Properties predicted by machine learning for materials that may not exist.

Compound  Method  Remark  Electron injection barrier [eV]
α-FeSi₂/3C-SiC(110) interface  ML-r2SCAN with HSE06 band edges  this method failed a lab check  0.5
Ca5Sb3 on AlN(000-1)  ML-r2SCAN with HSE06 band edges  this method failed a lab check  2.6
AuPb₂/Ge(110) interface  ML-r2SCAN with HSE06 band edges  this method failed a lab check  0.7
Ag₃Sb/Ge(111) interface  ML-r2SCAN with HSE06 band edges  this method failed a lab check  0.6
VCoSi on Si(110)  ML-r2SCAN with HSE06 band edges  this method failed a lab check  0.5
PdBi₂/ZnO(0001̄) interface  ML-r2SCAN with HSE06 band edges  this method failed a lab check  0.6
Yb₃Ge₅/3C-SiC(110) interface  ML-r2SCAN with HSE06 band edges  this method failed a lab check  0.6
V₃Ge/β-Ga₂O₃(001) interface  ML-r2SCAN with HSE06 band edges  this method failed a lab check  0.1
YIr/AlAs(001) interface  ML-r2SCAN with HSE06 band edges  this method failed a lab check  0.6
Zn/H-terminated diamond(110) interface  ML-r2SCAN with HSE06 band edges  this method failed a lab check  4.9
Ta₅Sb₄/InGaAs₂(001) interface  ML-r2SCAN with HSE06 band edges  this method failed a lab check  0.0
LaZn/Si(110) interface, with Y segregation  ML-r2SCAN with HSE06 band edges  this method failed a lab check  0.4
Zr2Si on AlGaN2(000-1)  ML-r2SCAN with HSE06 band edges  this method failed a lab check  1.6
AuGa on Si(110), with segregated In  ML-r2SCAN with HSE06 band edges  this method failed a lab check  0.7
NiAl/AlGaN₂(0001̄) interface  ML-r2SCAN with HSE06 band edges  this method failed a lab check  1.4
HfRh₃/Si(001) interface, with Pt segregation  ML-r2SCAN with HSE06 band edges  this method failed a lab check  0.7